ML estimates:

Crystal, Symmetry, Case, Functional, Migration barrier [eV]
Ga7Ni8MoPtW7, P-62m, "Ga migration by the interstitial mechanism, path: the easiest", ML-r2SCAN on a learned potential's paths, 0.65